Surrogate-model predictions

- Pm-3m MgAg(100) on R-3 Mo3Te4(10-11): ML-r²SCAN+rVV10 work of separation 1.26 J/m²
- trigonal Sb2Te(0001) covered by tetragonal Nb5Te4(100): ML-r²SCAN+rVV10 work of separation 0.22 J/m²
- P63/mmc Nb2GaC(10-10) on R-3m Y2C(0001): ML-r²SCAN+rVV10 work of separation 1.82 J/m²
- hexagonal WB2(0001) covered by pyrite-type PdSb2(111): ML-r²SCAN+rVV10 work of separation 3.15 J/m²
- Cmcm TaB(001) on Pm-3n V3Ge(100): ML-r²SCAN+rVV10 work of separation 4.51 J/m²
- A15 Nb3Au(111) covered by hexagonal Tb(0001): ML-r²SCAN+rVV10 work of separation 3.35 J/m²
- rhombohedral RbLaO2(10-14) covered by hexagonal GaN(10-10): ML-r²SCAN+rVV10 work of separation 0.96 J/m²
- cubic CaTe(100) covered by cubic TiW(100) [bcc (100)]: ML-r²SCAN+rVV10 (remark: this method failed a lab check: work of separation) work of separation 1.36 J/m²
- β-PbF2(110) covered by tetragonal PtS(100): ML-r²SCAN+rVV10 work of separation 0.76 J/m²
- fcc Co(111) covered by cubic Pd3Sn(111): ML-r²SCAN+rVV10 work of separation 3.18 J/m²
- R-3m LiPb(01-12) on C2/m CuAl(001): ML-r²SCAN+rVV10 work of separation 1.72 J/m²
- Pm-3m HoTl(111) on Fddd TiGe2(010): ML-r²SCAN+rVV10 work of separation 2.61 J/m²
- orthorhombic InOF(011) covered by cubic CsPbF3(100): ML-r²SCAN+rVV10 work of separation 0.97 J/m²
- rhombohedral LaCuO3(01-12) covered by bcc Nb(110): ML-r²SCAN+rVV10 work of separation 7.48 J/m²
- monoclinic Pt3Si(10-1) covered by hexagonal PtSn(10-10): ML-r²SCAN+rVV10 work of separation 2.64 J/m²
- trigonal Li2CeN2(0001) covered by fluorite-type PtIn2(111): ML-r²SCAN+rVV10 (remark: this method failed a lab check: work of separation) work of separation 0.83 J/m²